{"compound": "Mg4In3Ga3As6Te4", "space_group": "P-1", "method": "ML-r2SCAN+rVV10", "estimated energy band gap [eV]": 0.9}
{"compound": "Pt5Sn", "space_group": "Cmmm", "method": "ML-r²SCAN", "estimated energy band gap [eV]": 0.0}